Estimates, from a fitted model

# ML-estimated fundamental band gap [electronvolts]; ML-estimated thermal conductivity [W/(m K)]; ML-estimated bulk modulus K [gigapascals]; ML-estimated Debye temperature θ_D [K]
K6Ta3.24Nb0.76S22 (potassium tantalum niobium sulfide), 1.96 1.03 18.7 197
SrBiAgTe3 (strontium bismuth silver telluride), 0.54 0.497 34.7 166
RbTl5Te3 (rubidium thallium telluride) (P-62c, #190), 0.63 0.395 20.1 107
K3Na10In5Te8Se6, 2.04 0.59 19.4 155
Eu2CuAg3S5, 1.41 0.73 62 205
GaN0.94As0.06 (P63mc, #186), 2.74 40.8 186 603
Fe0.64Cu0.36Al2O4 (iron copper aluminum oxide) (Fd-3m, #227), 2.32 6.8 203 724
Ni0.95Mn0.05O (nickel manganese oxide), 3.67 18.1 191 589
K3MnBr5 (potassium manganese bromide), 4.73 0.94 15.6 161
CO4Pd2, 2.18 6.5 68 285
BaAg2GeSe3.8S0.2, 1.59 0.433 38.8 171
RbZn2BF0.04Br1.96O3 (R32, #155), 5.94 1.82 26.6 208
BiSbTe2.82S0.18, 0.22 0.88 39.5 163
EuSb(SO4)2, 2.98 2.31 44.5 304
Cs2KRuBr6 (cesium potassium ruthenium bromide), 1.43 0.55 14.7 123
AuSr2N2F, 1.41 2.12 67 262
HgSc2AgYSe6, 1.17 0.82 61 207
In2CuSe4 (indium copper selenide), 0.98 2.47 38.0 197
Ca2InClO3, 4.19 3.88 91 390
Mn2RhS4 (manganese rhodium sulfide), 1.02 2.68 78 334
Ca2BO3Br, 5.95 3.28 65 370
Be0.04Sn0.96F2 (beryllium tin fluoride), 4.30 1.25 15.2 153
Rb0.8K0.2PPbS4, 2.57 0.68 19.3 178
SnLiHO3, 4.43 3.39 85 485
Na0.4Pb0.6Te0.5Se0.35S0.15, 0.73 0.392 28.2 146
Cu3VAs3.4Se0.6 (P-43m, #215), 0.74 2.86 66 264
CsAlTe3 (cesium aluminum telluride) (P21/c, #14), 1.57 0.56 13.7 125
As2WTeO10, 3.63 2.01 44.9 315
Li0.1Ni0.9O (lithium nickel oxide), 3.82 12.7 180 601
Zn0.1525Cu0.4575Ga2.26O4, 3.03 6.3 190 528
Cs2LaAg3Te4 (cesium lanthanum silver telluride), 1.69 0.377 25.4 143
Rb3BiS3 (rubidium bismuth sulfide), 2.31 0.63 16.1 150